Properties predicted by machine learning (not calculations):

| formula | space group | case | theory | remark | result |
|---|---|---|---|---|---|
| NaMgBrCl<sub>2</sub> | Pnma | - | ML-r²SCAN | - | elastic modulus c<sub>13</sub> 20 GPa |
| B-terminated aluminium diboride-type ZrB<sub>2</sub> (0001)–Al (111) interface | - | - | ML-r2SCAN+rVV10 | this method failed a lab check | contact angle 0 ° |
| ZrMn<sub>2</sub>Nb<sub>2</sub>W | C2/m | - | ML-r²SCAN | - | modulus of elasticity 165 GPa |
| Mg<sub>2</sub>TiRhSe<sub>4</sub>O<sub>4</sub> | P-1 | at 300 K | ML-r2SCAN+U | - | percent of lattice heat conduction due to interband phonon tunneling 9.1 |